Machine-learning estimates for possibly hypothetical materials.

ML-r2SCAN run on amorphous Fe–P–Te (67 at.% Fe, 19 at.% P and 14 at.% Te) (remark: a learned potential made the glass) finished: density = 6.92 g/cm³
ML-r²SCAN with HSE06 band edges run on Ag4UO5 in I4/m, Nb on U's site, in the growth that favours it most (remark: further charges may be stable) finished: formation energy with Fermi level in mid gap = 1.38 eV
ML-r²SCAN with HSE06 band edges run on LiCa2C3H in P4/mbm, boron replacing carbon, in the growth limit that most favours this defect (remark: further charges may be stable) finished: formation energy with Fermi level in mid gap = 0.31 eV
ML-r2SCAN run on VCr6Mn2(10-1) surface in C2/m finished: work function = 3.92 eV
ML-r²SCAN with HSE06 band edges run on Cr3Si on CdS(000-1) (remark: this method failed a lab check) finished: electron barrier = 0.36 eV
ML-r2SCAN run on V6OsAl in Pm-3 finished: plasma frequency = 3.09 eV
ML-r²SCAN+rVV10 run on AgBiTeS in P63mc finished: hole mass = 0.97 m_e
ML-HSE06 + spin-orbit coupling run on Al0.5625Ga0.4375Sb/In0.6875Al0.3125P0.5Sb0.5 on Al0.5625Ga0.4375Sb(001) (remark: this method failed a lab check) finished: electron barrier from the first layer into the second = -0.49 eV